Properties predicted by machine learning for possibly hypothetical materials (not calculations):

orthorhombic BaCaMgAs2 (Cmc2_1, no. 36)
functional: ML-r²SCAN and r²SCAN+rVV10
static ε_r: 15.8

tetragonal Sr3SiO5 (I4/mcm, no. 140)
functional: ML-r²SCAN0
static ε_r: 15.8

trigonal Na2SrCo2F10 (P-3m1, no. 164)
functional: ML-r²SCAN+U and HSE06
static ε_r: 7.9

orthorhombic Ti15V10Cr2O40 (Pmmn, no. 59)
functional: ML-r²SCAN+U and HSE06
static ε_r: 18.6

CaWO4 (P21/c)
functional: ML-r2SCAN
static ε_r: 36.4

orthorhombic BaLaAg3SnS6 (Cmcm, no. 63)
functional: ML-r²SCAN and r²SCAN+rVV10
static ε_r: 16.2

monoclinic Ba2Ca2Fe2AtBrO6 (C2/m, no. 12)
functional: ML-r²SCAN+U and HSE06
static ε_r: 14.2

monoclinic Y4Ga2O9 (P2_1/c, no. 14)
functional: ML-r²SCAN0
static ε_r: 12.6